ML estimates for real and hypothetical materials (not first-principles results)

With ML-r2SCAN+U, we obtain for hexagonal MgNiGe2O6 (No. 173) an effective mass of electrons of 0.4 m₀.

Calculations on tetragonal ScSnMoO6 (No. 102) with ML-r2SCAN+U yield an effective mass of electrons of 4 m₀.

With ML-r2SCAN+rVV10, we obtain for orthorhombic C6H8BrN (No. 62) an effective mass of electrons of 5 m₀.

Calculations on monoclinic BiMn3(AlO3)4 (No. 5) with ML-r2SCAN+U yield an effective mass of electrons of 4 m₀.

With ML-r2SCAN, over all directions, we obtain for Mn2ThO4 (I4/mmm) an effective mass of electrons of 0.5 m₀.

With ML-r²SCAN, we obtain for monoclinic Rb3NaAg2O3 (No. 3) an effective mass of electrons of 1.0 m₀.

With ML-r2SCAN+rVV10, we obtain for Na3Ti2P5S18 (Cc) an effective mass of electrons of 8 m₀.

Calculations on pyrochlore Er2Ge2O7 with ML-r²SCAN yield an effective mass of electrons of 0.4 m₀.

With ML-r²SCAN, we obtain for triclinic BaY2TiIr2O9 (No. 2) an effective mass of electrons of 1.9 m₀.

With ML-r²SCAN, we obtain for tetragonal Tl4Pb3F10 (No. 139) an effective mass of electrons of 0.7 m₀.

With ML-r²SCAN, we obtain for monoclinic CsRbBeF4 (No. 11) an effective mass of electrons of 0.5 m₀.

Calculations on orthorhombic NaCaMnO4 (No. 63) with ML-r2SCAN+U yield an effective mass of electrons of 4 m₀.

Calculations on tetragonal SrCaSi2F12 (No. 111) with ML-r²SCAN yield an effective mass of electrons of 0.6 m₀.

Calculations on BeAlAsPo (R3m) with ML-r2SCAN+rVV10 yield an effective mass of electrons of 0.3 m₀.

Calculations on orthorhombic CuAs4S3Br (No. 64) with ML-r2SCAN+rVV10 yield an effective mass of electrons of 1.0 m₀.

With ML-r2SCAN+rVV10, we obtain for tetragonal Li2GaCl4F (No. 123) an effective mass of electrons of 0.6 m₀.

With ML-r2SCAN+rVV10, we obtain for monoclinic KNaAu2S2 (No. 12) an effective mass of electrons of 0.4 m₀.

With ML-r²SCAN, we obtain for RbBi(SeO4)2 (P-3) an effective mass of electrons of 0.8 m₀.

With ML-r2SCAN+U, we obtain for tetragonal CrSnRuO6 (No. 102) an effective mass of electrons of 3 m₀.

With ML-r²SCAN, we obtain for Ca3MgTi4O12 (R-3c) an effective mass of electrons of 1.3 m₀.

With ML-r²SCAN, we obtain for rhombohedral Sr2LiO2F (No. 166) an effective mass of electrons of 0.6 m₀.

Calculations on ScCrS3 (P6322) with ML-r²SCAN yield an effective mass of electrons of 1.8 m₀.

With ML-r²SCAN, we obtain for LiTlZrF6 (P1) an effective mass of electrons of 2.5 m₀.

Calculations on orthorhombic Al2H9C4NO2 (No. 63) with ML-r²SCAN yield an effective mass of electrons of 1.1 m₀.

Calculations on monoclinic C6H4Br2 (No. 14) with ML-r2SCAN+rVV10 yield an effective mass of electrons of 2.7 m₀.

Calculations on orthorhombic TlHCO2 (No. 33) with ML-r2SCAN+rVV10 yield an effective mass of electrons of 1.2 m₀.

With ML-HSE06 with spin-orbit coupling where it matters, over all directions, we obtain for tetragonal AgHg2InS4 (No. 82) an effective mass of electrons of 0.09 m₀.

Calculations on monoclinic Sr4Eu4BC3I8N8 (No. 8) with ML-r²SCAN yield an effective mass of electrons of 0.8 m₀.

With ML-r2SCAN+rVV10, we obtain for monoclinic Y2MgSe4 (No. 12) an effective mass of electrons of 0.5 m₀.

With ML-r2SCAN+rVV10, we obtain for orthorhombic Rb2NaGaP2 (No. 72) an effective mass of electrons of 0.5 m₀.

With ML-HSE06 with spin-orbit coupling where it matters, over all directions, we obtain for LT-HfMo2O8 an effective mass of electrons of 1.1 m₀.

Calculations on hexagonal CeUH2Br4 (No. 187) with ML-r2SCAN+rVV10 yield an effective mass of electrons of 25 m₀.